ML estimates for materials that may not exist (not first-principles results):

When Ag₄O₅Te (I4/m, tetragonal) is calculated with ML-DFT (r2SCAN), the universal anisotropy is 0.94.
We ran ML-DFT (r2SCAN) on Ga₉Ir₃La₂(110) surface (Cmcm, orthorhombic) and found that its directionally averaged tensile surface stress is 1.77 N/m.
We ran ML-DFT (r2SCAN) on Ru6InP4 (P-6m2) and found that its absorptive part of the interband relative permittivity at 0.75 eV is 40.0.
When InPS₃Se (P1, triclinic) is calculated with ML-DFT (r2SCAN), the electron polaron stabilization energy is 44 meV.
We ran ML-DFT (r2SCAN) on Cu3Sn4O12 (Im-3) and found that its d(log moment)/d(log volume) is 0.21.
We ran ML-DFT (r2SCAN) on Ba₄GeIrPd₄PtY₂ (P4mm, tetragonal) and found that its spectral width of the indefinite-permittivity range is 0.000 eV.
When CrSi₄Sn (P4/mmm, tetragonal) is calculated with ML-DFT (r2SCAN), the solar absorptance αs (opaque) is 46.1 %.
When a Nb(110) (Im-3m)/SrHCl(001) (P4/nmm) Schottky contact is calculated with ML-r²SCAN+rVV10 with HSE06 band edges (remark: this method failed a lab check), the p-type barrier height is 3.76 eV.
We ran ML-DFT (r2SCAN) on Rh₃Sc₂Zr (P4/mmm, tetragonal) and found that its absorptive part of the interband relative permittivity at 1 eV is 25.7.
We ran ML-DFT (r2SCAN) on BaCaAgAu3 (Pc) and found that its maximum plasma energy ħω_p is 4.14 eV.
When substitutional Al on the Be site (Al_Be) in Be₂SSe (I-42d, tetragonal) (growth conditions giving the lowest defect formation energy) is calculated with ML-r²SCAN with HSE06 band edges (remark: further charges may be stable), the energy of formation for net charge 0 with the electron chemical potential at the VBM is 1.95 eV.
We ran ML-hybrid DFT (HSE06) on a native F interstitial (Fᵢ) in beta-bismuth(III) fluoride (remark: further charges may be stable) and found that its E_CBM - E(1+/0) is 5.13 eV.
When HfSi₆V₂ (C222, orthorhombic) is calculated with ML-DFT (r2SCAN), the second-order elastic constant C12 is 65 GPa.
When La2RhIr3Si4 (P-4m2) is calculated with ML-DFT (r2SCAN), the B is 166 GPa.
When O₂₆Sr₃Ta₆Ti₄ (P-62m, hexagonal) is calculated with ML-DFT (r2SCAN), the maximum e31,f of a clamped film is 1.20 C m⁻².
When CaMnO₈Te₂ (R-3, rhombohedral) (temperature: 300 K) is calculated with ML-r²SCAN+U, the heat-capacity-weighted anharmonic linewidth (% of frequency) is 4.55.